## Sc2MoO6 (space group C2/c), neutral Mo vacancy, Mo-rich
ML-DFT (r2SCAN) results
change in total magnetic moment: 0.1 μ_B

## Ga4Nb5 (space group P6_3/mcm), neutral Nb vacancy, Nb-rich
ML-DFT (r2SCAN) results
change in total magnetic moment: 0.0 μ_B

## Ga7AlN8 (space group Amm2), neutral Ga vacancy, Ga-rich
ML-DFT (r2SCAN) results
change in total magnetic moment: 2.9 μ_B

## RuFe2Cr3V2O13 (space group Pm), neutral Fe vacancy, Fe-rich
ML-r2SCAN+U results
change in total magnetic moment: 2.9 μ_B